Output of a DFT surrogate for known or invented materials:

Li2Y5Ag9 (space group P4/nmm, No. 129), Ag–Li antisite pair, charge: 0 by ML-r²SCAN => energy required to interchange two atoms on nearby lattice sites 0.21 eV
Sc4V10Co6Sb7Rh6O7 (space group I-4m2), Sb and Sc on each other's sites, charge: 0 by ML-r²SCAN => energy required to interchange two atoms on nearby lattice sites 2.68 eV
SrScC4N7 (space group P63mc, No. 186), Sc–C antisite pair, charge: 0 by ML-r²SCAN => energy required to interchange two atoms on nearby lattice sites 3.82 eV
Ra4Ca2Ta3Bi3O18 (space group P-1, No. 2), Bi–Ta antisite pair, charge: 0 by ML-r²SCAN => energy required to interchange two atoms on nearby lattice sites 1.50 eV
Au3Cu2 (space group P-3m1, No. 164), Au–Cu antisite pair, charge: 0 by ML-r²SCAN => energy required to interchange two atoms on nearby lattice sites 0.16 eV
Ba20Ga5Rh7O44 (space group Pm, No. 6), Ga–Rh antisite pair, charge: 0 by ML-r²SCAN => energy required to interchange two atoms on nearby lattice sites -0.11 eV
TiGe7O16 (space group Immm), Ge and Ti on each other's sites, charge: 0 by ML-r²SCAN => energy required to interchange two atoms on nearby lattice sites -0.16 eV
Cu2P (space group P4/nmm, No. 129), Cu–P antisite pair, charge: 0 by ML-r²SCAN => energy required to interchange two atoms on nearby lattice sites 1.66 eV